Estimates from a network trained on simulations for possibly hypothetical materials (not simulated directly):

ML-r2SCAN+rVV10 with HSE06 band edges run on Cd(0001) deposited on α-cristobalite-structured SiO2(111) finished: n-type SBH = 4.6 eV
ML-DFT (r2SCAN) run on monoclinic RbLiWO4 [Cc, #9] finished: effective hole mass = 9 m0
ML-r2SCAN+rVV10 run on cubic Rb6SrBr8 [Fm-3m, #225] finished: formation energy per atom = -2.1 eV atom⁻¹
ML-DFT (r2SCAN) run on monoclinic Y5Ge2 [C2/c, #15], (11-1) surface finished: WF = 3.0 eV
ML-r2SCAN+rVV10 with HSE06 band edges run on hexagonal MoS2(0001)/BaMg2Bi2(0001) interface finished: VBM of the film relative to the substrate = -1.5 eV
ML-DFT (r2SCAN) run on monoclinic Y2Co5Ni5 [Cc, #9], (100) surface finished: surface energy = 2.0 J m-2
ML-r2SCAN+rVV10 with HSE06 band edges run on AuSn(10-10) on top of Er2O2Se(0001) (remark: this method failed a lab check; 4f levels left out) finished: n-type SBH = 1.6 eV
ML-r2SCAN with HSE06 band edges run on Y2(CO3)3 [I213], Se on O's site (remark: further charges may be stable) finished: (+1/0) donor level above the valence band = 2.1 eV
ML-r2SCAN+D3 run on amorphous Si46Ga11Se30Te13 (remark: a learned potential made the glass) finished: predicted electronic band gap ignoring tail states = 1.6 eV
ML-r2SCAN+rVV10 run on cubic potassium hexachlorostannate (K2SnCl6) [Fm-3m, #225], (110) surface finished: surface energy = 0.2 J m-2
ML-r2SCAN+rVV10 with HSE06 band edges run on Zn2Al2S5 [C2], interstitial H, in the growth that favours it most (remark: further charges may be stable) finished: formation energy with the Fermi level at midgap = 1.7 eV
ML-r2SCAN+rVV10, averaged at 300 K run on monoclinic Na3BiF6 [P2_1/c, #14] finished: ⟨m_h*⟩ = 4 m0
ML-r2SCAN with hybrid band edges run on GaN channel with an a-Dy0.6Zr0.4O1.46N0.16 dielectric (remark: a learned potential made the glass; this method failed a lab check; 4f levels left out) finished: conduction band offset (insulator relative to the semiconductor) = 1.4 eV
ML-r2SCAN+rVV10 run on amorphous Si35K35Al30 oxide (remark: a learned potential made the glass) finished: Young's modulus E = 47 GPa
ML-r2SCAN+U run on orthorhombic V4O5 [Cmcm, #63] finished: effective hole mass = 5 m0
ML-r2SCAN with HSE06 band edges run on Zn/β-Ga2O3(100) interface (remark: this method failed a lab check) finished: n-type SBH = 0.3 eV